Output of a DFT surrogate (not simulated directly).

We ran ML-r2SCAN on As11Pd3S5Y10 in #18 and found that its resistivity at 300 K is 52 μΩ cm. We ran ML-r2SCAN+rVV10 with HSE06 band edges on F-43m BP(110) on P3121 Te(10-10) and found that its valence offset (film less substrate) is -0.83 eV. We ran ML-r2SCAN on amorphous SiO2/HfO2 with an oxide layer of 75% Al and 25% Ga (remark: a learned potential made the glass; this method failed a lab check; the HfO2 is largely crystalline) and found that its threshold shift is 0.195 V. We ran ML-r2SCAN+rVV10 on a (10-11) slab of BrGeI in #156 and found that its surface energy is 0.21 J/m². We ran ML-r2SCAN on CaGeIn2O6 in #146 (at 300 kelvin) and found that its isotopically pure lattice thermal conductivity is 7.9 W/(m K). When Sc4GeP3 in Cmmm is calculated with ML-r2SCAN, the shear modulus is 56 GPa. When a two-layer TaRuTe4 slab is calculated with ML-r2SCAN+rVV10 (remark: this method failed a lab check), the work of separation is 0.365 J/m². We ran ML-r2SCAN+rVV10 on KNaO7S2 in #2 and found that its bulk modulus is 27.1 GPa. We ran ML-r2SCAN with HSE06's shift on amorphous hafnium aluminum zirconium oxynitride (Al/(Hf+Al+Zr) = 0.26, Zr/(Hf+Al+Zr) = 0.07, N/(N+O) = 0.26) (remark: a learned potential made the glass; this method failed a lab check) and found that its estimated Tauc gap is 3.86 eV. We ran ML-r2SCAN on Al2GeHfIn2N8Zn2 in #82 and found that its estimated band gap is 2.05 eV. When R-3m NaYS2(10-14) grown on I-42d CuGaSe2(110) is calculated with ML-r2SCAN+rVV10 with HSE06 band edges, the valence offset (film less substrate) is -1.58 eV. We ran ML-r2SCAN on CaTi2O2N2 in R-3m (remark: without LO-TO splitting) and found that its top optical phonon is 778 cm⁻¹. When a (1 1 0) slab of F3Gd2LaMo3O12 in #14 (from the bulk band edges) is calculated with ML-HSE06, the ionization potential is 9.07 eV. We ran ML-r2SCAN+rVV10 on ML HfSe2 on a RuO2(110) electrode and found that its unrelaxed work of separation is 0.32 J/m². We ran ML-PBEsol on a (1 1 0) slab of O5Ru2Zr in #31 and found that its surface energy is 1.51 J/m². When CaB2H8 in Ccce is calculated with ML-r2SCAN, the electronic permittivity by r2SCAN is 2.65.